Surrogate-model predictions

I4/mmm Rb₂HgO₂(101) grown on P4/nmm BiOBr(001) by estimated r2SCAN+rVV10 -> work of separation 0.21 J/m²
Pm-3m TbZn(110) on Pm-3n V3Sb(110) by estimated r2SCAN+rVV10 -> work of separation 3.54 J/m²
SrVO₃(110) with a Ce(001) overlayer by estimated r2SCAN+rVV10 (remark: this method has passed no lab check, and failed one on pairs that react) -> work of separation 2.75 J/m²
Pm-3m TbHg(110) grown on Fm-3m NbC(100) by estimated r2SCAN+rVV10 -> work of separation 2.18 J/m²
P2₁/c MoO₂(10-1) grown on Pnma LaInO₃(110) by estimated r2SCAN+rVV10 (remark: this method failed a lab check: work of separation) -> work of separation 1.3 J/m²
Im-3m Li(100) grown on I4/m Zr₅Te₄(110) by estimated r2SCAN+rVV10 -> work of separation 1.02 J/m²
Pm-3m CoGa(110) grown on P4/nmm TaMoN(001) by estimated r2SCAN+rVV10 -> work of separation 1.86 J/m²
Pm-3m LaPd₃(100) grown on R-3m RbHoSe₂(0001) by estimated r2SCAN+rVV10 (remark: this method failed a lab check: work of separation) -> work of separation 0.49 J/m²
Fm-3m YSb(100) on P63/mmc K3Bi(0001) by estimated r2SCAN+rVV10 (remark: this method failed a lab check: work of separation) -> work of separation 0.34 J/m²
I-43d Cu₁₅Si₄(100) grown on Fm-3m Ir(111) by estimated r2SCAN+rVV10 -> work of separation 4.03 J/m²
Pm-3m PrCd(111) grown on Pm-3m TiIr₃(111) by estimated r2SCAN+rVV10 -> work of separation 3.42 J/m²
Pm-3m TiTc(100) on Fm-3m Fe3Al(100) by estimated r2SCAN+rVV10 -> work of separation 5.31 J/m²